Estimates from a network trained on simulations for possibly hypothetical materials:

We ran ML-r2SCAN on Ca in Rh at 600 K and found that its ΔG$_{seg}$ (bulk → GB) is -1.22 eV.